Output of a DFT surrogate (not first-principles results).

Task: estimate the ML-DFT-HSE06 result for Ba3SnSi2O8 in Pc.
Answer: estimated band gap 4.56 eV

Q: What does ML-DFT-r2SCAN give for RbIO3 in #108 (temperature: 300)?
A: The mean lattice thermal conductivity with one isotope of each element at 300 K by the Boltzmann equation in r2SCAN is 0.94 W/(m K).

Task: estimate the ML-DFT-r2SCAN result for the TaAl3/BP(110) metal-semiconductor junction.
Answer: interface energy 1.86 J/m²

Task: estimate the ML-RPBE result for the (001) surface of Cr8FeSi3 in P42/mmc.
Answer: adsorption energy of H by RPBE -0.66 eV

Task: estimate the ML-r²SCAN+U result for Fr2PuBr6 in F222.
Answer: formation energy -1.84 eV/atom

Task: estimate the ML-r²SCAN+rVV10 result for Nb(110) on Zr-ended SrZrO3(101) (orthorhombic perovskite structure) (remark: this method failed a lab check).
Answer: work of separation 1.83 J/m²

Q: What does ML-r²SCAN+D3 give for a-Si0.25Sb0.15Te0.12Se0.29S0.19 (remark: a learned potential made the glass)?
A: The estimated gap without tail states is 1.89 eV.

Task: estimate the ML-r²SCAN+rVV10 result for a Pt2Si(112)/ZnPtF6(01-12) junction (remark: this method failed a lab check).
Answer: work of separation 0.77 J/m²

Task: estimate the ML-DFT-r2SCAN result for the HfSi(210) surface in #62.
Answer: surface energy 1.63 J/m2

Q: What does ML-DFT-HSE06 give for AgGeSeO6 in #15?
A: The electronic permittivity is 5.24.

Task: estimate the ML-DFT-HSE06 result for ZrCoNi2P in #119.
Answer: estimated band gap 0.00 eV

Task: estimate the ML-DFT-r2SCAN result for the GdSi2/AlGaSb2(110) metal-semiconductor junction.
Answer: interface energy -0.03 J/m²

Task: estimate the ML-DFT-r2SCAN result for Tb2CdS4 in #62.
Answer: bulk modulus 65 GPa

Task: estimate the ML-r²SCAN+rVV10 with HSE06 band edges result for a Cu(100)/CaH2(100) Schottky contact (remark: this method failed a lab check).
Answer: electron barrier 1.29 eV

Q: What does ML-r²SCAN+rVV10 give for Sc2SiAs in #63?
A: The formation energy is -1.21 eV/atom.

Q: What does ML-DFT-HSE06 give for Rb2SmVSi2O9 in #141?
A: The formation energy is -2.82 eV/atom.

Q: What does ML-DFT-r2SCAN give for the Pb7CuTi15NbO40(001) surface in #8 (from the bulk band edges)?
A: The ionization energy is 4.57 eV.

Q: What does ML-DFT-r2SCAN give for the BaGa2Sn3(11-21) surface in #191?
A: The surface energy is 0.34 J/m2.

Q: What does ML-DFT-r2SCAN give for the ordered Ga0.5Al0.5P(01-18) surface in #160 (from the bulk band edges)?
A: The ionization energy is 5.71 eV.

Task: estimate the ML-r²SCAN+rVV10 result for the Ba4AcTiAs5(02-3) surface in #2 (from the bulk band edges).
Answer: ionization energy 3.27 eV

Task: estimate the ML-DFT-r2SCAN result for Cs2KScF6 in #150.
Answer: mean electron effective mass 0.64 m_e

Task: estimate the ML-r²SCAN with hybrid band edges result for a-Al0.5Ba0.5O1.07N0.12 deposited on GaAs (remark: a learned potential made the glass; this method failed a lab check).
Answer: electron barrier 1.64 eV

Q: What does ML-DFT-r2SCAN give for LaW6Si6 in #122?
A: The plasma frequency is 2.21 eV.

Q: What does ML-r²SCAN+rVV10 give for the Y2SiHgS6(410) surface in #13?
A: The surface energy is 0.55 J/m2.